{"formula": "Hf12Fe3Ge4Ru", "sg": "P4/mmm", "xc": "ML-r²SCAN", "electrical resistivity at 300 K [μΩ·cm]": 87}
{"formula": "Tl2Se3 (dithallium triselenide)", "sg": "C2/m", "case": "(0 1 0) slab, from the bulk band edges", "xc": "ML-r²SCAN", "IP [eV]": 4.8}
{"formula": "amorphous Se0.71Ge0.2As0.09", "xc": "ML-r2SCAN+D3", "remark": "a learned potential made the glass", "estimated E_g (without band tails) [eV]": 1.8}
{"formula": "Hf3Co on HfSiO4", "xc": "ML-r²SCAN", "remark": "a learned potential made the glass; this method failed a lab check", "Φ_m,eff [eV]": 3.9}
{"formula": "monolayer h-BN/TaC(100)", "xc": "ML-r2SCAN+rVV10 with HSE06 band edges", "remark": "this method failed a lab check", "E_c − E_F at the interface [eV]": 2.0}
{"formula": "ordered SnI2.5Cl0.5", "sg": "Pm", "xc": "ML-HSE06", "estimated band-gap energy [eV]": 1.6}
{"formula": "GaAl5Sb6", "sg": "P31m", "case": "temperature: 300", "xc": "ML-r²SCAN", "isotopically pure average lattice thermal conductivity at 300 K (r2SCAN, BTE) [W m⁻¹ K⁻¹]": 40}
{"formula": "Sr2InSbS5", "sg": "Cmc2_1", "case": "S_Sr defect", "xc": "ML-r2SCAN with HSE06 band edges", "remark": "further charges may be stable", "(+1/0) charge transition level above the VBM [eV]": 0.2}
{"formula": "Ca2Sn4BiPd2Pt", "sg": "Cmce", "xc": "ML-r²SCAN", "shear modulus of elasticity [GPa]": 27}
{"formula": "monolayer h-BN/Ta(100)", "xc": "ML-r2SCAN+rVV10 with HSE06 band edges", "remark": "this method failed a lab check", "E_c − E_F at the interface [eV]": 1.7}
{"formula": "K2AcF5", "sg": "R3m", "xc": "ML-r²SCAN", "ΔH_f [eV/atom]": -3.7}
{"formula": "Ca3LaMg2Ag6", "sg": "R-3m", "xc": "ML-r²SCAN", "plasma frequency [eV]": 4.0}
{"formula": "CaNiBN", "sg": "P4/nmm", "case": "migration of the N vacancy, path: the easiest", "xc": "ML-r2SCAN on a learned potential's paths", "migration barrier E_m [eV]": 2.5}
{"formula": "LaPdAs2", "sg": "P4/nmm", "case": "one palladium and one arsenic atom with their lattice sites swapped, charge: 0", "xc": "ML-r2SCAN+rVV10", "energy required to interchange two atoms on nearby lattice sites [eV]": 1.5}
{"formula": "Al3Sc(111)–Sb2O3(100) interface", "xc": "ML-r2SCAN+rVV10", "remark": "this method failed a lab check", "work of separation (WoS) [J/m2]": 0.4}
{"formula": "RuAl(110) on BaWO4(101) (scheelite structure)", "xc": "ML-r2SCAN+rVV10 with HSE06 band edges", "E_c − E_F at the interface [eV]": 2.2}